Machine-learning estimates, not calculations

Within ML-r2SCAN+rVV10, the orthorhombic Sc2S3 (001)/cubic CsBr (110) interface is found to have a work of separation W_sep of 0.56 J/m^2. Within ML-r2SCAN+rVV10, Pm-3m TiRu(110) on Im-3 IrAs3(110) (remark: this method failed a lab check: work of separation) is found to have a work of separation W_sep of 3.25 J/m^2. the cubic MgPd (100)/rhombohedral Ca2PI (10-14) interface was studied in ML-r2SCAN+rVV10 (remark: this method failed a lab check: work of separation), where its work of separation W_sep equals 1.61 J/m^2. the A15 Nb3Au (110)/cubic Sc4C3 (110) interface was studied in ML-r2SCAN+rVV10 (remark: this method failed a lab check: work of separation), where its work of separation W_sep equals 3.16 J/m^2. Within ML-r2SCAN+rVV10, the tetragonal BaS3 (100)/rhombohedral InF3 (11-20) interface is found to have a work of separation W_sep of 1.2 J/m^2. the hexagonal Tm (10-11)/orthorhombic Ru5Si3 (010) interface was studied in ML-r2SCAN+rVV10, where its work of separation W_sep equals 4.22 J/m^2. the cubic CoO (100)/trigonal Te (10-10) interface was studied in ML-r2SCAN+rVV10, where its work of separation W_sep equals 0.58 J/m^2. the orthorhombic PdGe (101)/cubic BeS (111)A interface was studied in ML-r2SCAN+rVV10 (remark: this method failed a lab check: work of separation), where its work of separation W_sep equals 0.9 J/m^2.